A fitted model's guesses for possibly hypothetical materials (not simulated directly)

When LiBr (lithium bromide) [No. 186] is calculated with ML-HSE06, the predicted E_gap is 6.21 eV.
When CdS (0001) covered by ErPt2 is calculated with ML-r2SCAN, the specific interfacial energy is -0.32 J/m2.
When Ba3FeSbO7 [No. 160] is calculated with ML-r2SCAN, the static dielectric constant is 20.4.
When Be2HfTiO6 [P4mm] is calculated with ML-r2SCAN, the electron effective mass m* is 1.56 m₀.
When C22H18Cl4O4 [No. 2] is calculated with ML-r2SCAN+rVV10, the elastic shear modulus is 5.7 GPa.
We ran ML-r2SCAN on BaSr2Ti2VN6 [P21/m] and found that its elastic shear modulus is 46.4 GPa.
When BiSi2Se6 [No. 4] is calculated with ML-HSE06, the predicted E_gap is 1.84 eV.
We ran ML-HSE06 on Pu2Ag8F [No. 2] and found that its predicted E_gap is 0.00 eV.